Estimates, from a fitted model

For each compound: ML-estimated lattice parameter a [ångströms]; ML-estimated average volume per atom [Å³/atom]; ML-estimated bulk modulus [GPa]
Na2MnPb2C6N12 (P-31m, #162) = 7.29 13.95 49.0
Sr2ZnCoO6 (R-3, #148) = 5.515 11.97 135
Cr3WO6 (R3, #146) = 5.323 10.04 218
Ba3DyIr2O9 (P6_3/mmc, #194) = 5.874 14.62 132
Ga0.917B0.083P0.2Sb0.8 (F-43m) = 6.88 25.6 68
ZrMnPt4 (F-43m, #216) = 5.630 15.75 222
Ba0.92Ni4Sb10.3Sn1.7 (Im-3, #204) = 10.05 23.6 77
CoRhF6 (R-3, #148) = 4.929 12.23 28.8
ErFe0.5Rh1.5Si2 (I4/mmm, #139) = 4.053 15.64 159
SrSc2Sb2 (I4/mmm, #139) = 4.446 27.4 57
BaCu3Ru4O12 (Im-3, #204) = 7.11 10.66 218
Mn0.95Zn0.05TiO3 (R-3, #148) = 5.053 10.89 172
Ba17Fe16Zn8Pt4O57 (I4/m) = 8.25 13.95 119
Te2InGe2 (P4/mbm) = 7.41 27.5 33.5
Y6TeS12 (R-3, #148) = 9.96 22.8 66
SnSi0.12Ge2.88Te4 (R3m, #160) = 5.701 28.6 33.7
Ba2FeCoO5 (Pm-3m) = 4.696 15.01 99
HoCoSb2 (P4/nmm, #129) = 4.166 21.6 89
ErH3 (P-3c1) = 6.109 9.27 89
ZrPtPb (P6_3/mmc, #194) = 6.260 21.7 130
F2 (P6_3/mmc, #194) = 4.390 15.11 3.87
Sb4BCo6 (P63/mmc) = 7.32 14.43 153
Ca0.67Na0.33Fe2As2 (I4/mmm, #139) = 3.879 17.37 67
Ge0.5Sn0.5O2 (P3_221, #154) = 5.004 13.89 47.8